# Properties predicted by machine learning

| compound | symmetry | functional | remark | result |
|---|---|---|---|---|
| Ba₄Am₃Mg₆Ga₆O₁₉ | I4mm | ML-DFT-r2SCAN | - | bulk modulus B 118 GPa |
| amorphous Sb95Mg5 oxide | - | ML-DFT-r2SCAN | a learned potential made the glass | estimated electronic gap counting tail states 2.3 eV |
| amorphous Ga₂₉Se₃₃S₃₈ (at.%) | - | ML-r2SCAN+rVV10 | a learned potential made the glass | formation energy per atom (E_form) -0.4 eV per atom |
| Au₃In/N-terminated diamond (111) contact | - | ML-r2SCAN with HSE06 band edges | this method failed a lab check | n-type barrier height 0.6 eV |
| 2L-ZrSSe | - | ML-r2SCAN+rVV10 | this method failed a lab check | separation work 0.28 J m-2 |
| BiSnS₂Cl | C2/m | ML-r2SCAN+rVV10 | - | modulus of elasticity in shear 17 GPa |
| amorphous Ca48Ge29Ti23 oxide | - | ML-r2SCAN+rVV10 | a learned potential made the glass | elastic modulus 78 GPa |
| amorphous (Al₂O₃)₀.₃₄₃(TiO₂)₀.₆₀₁(La₂O₃)₀.₀₅₆ | - | ML-DFT-r2SCAN | a learned potential made the glass | static k value 18 |